Values estimated by a neural network for possibly hypothetical materials (not first-principles results)

With ML-r2SCAN, we obtain for YPtIn2 in Cmcm an absorption cross section per unit volume of a small sphere in water from 700 to 1350 nm of 5.14 μm²/μm³.

With ML-r2SCAN, we obtain for monoclinic Sr₂Mo₈Cu in C2/m, no. 12 an absorption cross section per unit volume of a small sphere in water from 700 to 1350 nm of 3.74 μm²/μm³.

With ML-r2SCAN, we obtain for cubic La₃AlC in Pm3̄m, no. 221 an absorption cross section per unit volume of a small sphere in water from 700 to 1350 nm of 5.67 μm²/μm³.

Calculations on tetragonal YCuAuGe₂ in I4̄m2, no. 119 with ML-r2SCAN yield an absorption cross section per unit volume of a small sphere in water from 700 to 1350 nm of 5.75 μm²/μm³.

With ML-r2SCAN, we obtain for monoclinic ZrNb₂Al₂Cu in P2/m, no. 10 an absorption cross section per unit volume of a small sphere in water from 700 to 1350 nm of 4.68 μm²/μm³.

Calculations on tetragonal YLu₂GaC in P4/mmm, no. 123 with ML-r2SCAN yield an absorption cross section per unit volume of a small sphere in water from 700 to 1350 nm of 3.74 μm²/μm³.

Calculations on AlFeB6 in P4/mmm with ML-r2SCAN yield an absorption cross section per unit volume of a small sphere in water from 700 to 1350 nm of 5.03 μm²/μm³.

Calculations on tetragonal NbVNi₅Ir₃ in P4/mmm, no. 123 with ML-r2SCAN yield an absorption cross section per unit volume of a small sphere in water from 700 to 1350 nm of 2.39 μm²/μm³.

With ML-r2SCAN, we obtain for orthorhombic Mg₅TaIr₆ in Immm, no. 71 an absorption cross section per unit volume of a small sphere in water from 700 to 1350 nm of 6.81 μm²/μm³.

With ML-r2SCAN, we obtain for tetragonal AlPd₂Pt in P4/mmm, no. 123 an absorption cross section per unit volume of a small sphere in water from 700 to 1350 nm of 4.46 μm²/μm³.

Calculations on orthorhombic Ca₆Al₅Ag₅Pd₁₂ in Immm, no. 71 with ML-r2SCAN yield an absorption cross section per unit volume of a small sphere in water from 700 to 1350 nm of 4.63 μm²/μm³.

Calculations on hexagonal Mn₂WGe in P6₃/mmc, no. 194 with ML-r2SCAN yield an absorption cross section per unit volume of a small sphere in water from 700 to 1350 nm of 3.62 μm²/μm³.